Surrogate-model predictions

Formula  Theory  Remark  Result
cubic NbO (100) on a cubic LaSn3 (100) substrate  surrogate r2SCAN+rVV10  -  work of separation (WoS) 2.69 J/m²
cubic Dy2O3 (110) on a rhombohedral LaAlO3 (11-20) substrate  surrogate r2SCAN+rVV10  -  work of separation (WoS) 2.15 J/m²
P63/mmc Zr(10-11) on Cmcm BaPd(010)  surrogate r2SCAN+rVV10  -  work of separation (WoS) 1.82 J/m²
tetragonal FePt (001) on a hexagonal LaGa2 (0001) substrate  surrogate r2SCAN+rVV10  -  work of separation (WoS) 3.7 J/m²
cubic KBr (110) on a cubic NaF (100) substrate  surrogate r2SCAN+rVV10  -  work of separation (WoS) 0.25 J/m²
AlB2-type YSi2 (11-20) on a C15 MgCu2 (110) substrate  surrogate r2SCAN+rVV10  -  work of separation (WoS) 2.21 J/m²
interface between Rh (001) and YTaO4 (010)  surrogate r2SCAN+rVV10  this method failed a lab check: a work of adhesion's change between two substrates  interfacial cleavage energy 1.15 J/m²
rutile IrO2 (100) on a cubic Si (110) substrate  surrogate r2SCAN+rVV10  this method failed a lab check: work of separation  work of separation (WoS) 4.09 J/m²
hexagonal NbN (10-10) on a trigonal MgI2 (0001) substrate  surrogate r2SCAN+rVV10  this method failed a lab check: work of separation  work of separation (WoS) 0.27 J/m²
tetragonal NbPd3 (112) on a hexagonal Tm (10-10) substrate  surrogate r2SCAN+rVV10  -  work of separation (WoS) 3.58 J/m²
interface between Zn (0001) and ZrC (001)  surrogate r2SCAN+rVV10  this method has passed no lab check, and failed one on pairs that react  interfacial cleavage energy 1.79 J/m²
cubic Y2O3 (110) on an orthorhombic LaGaO3 (001) substrate  surrogate r2SCAN+rVV10  -  work of separation (WoS) 1.7 J/m²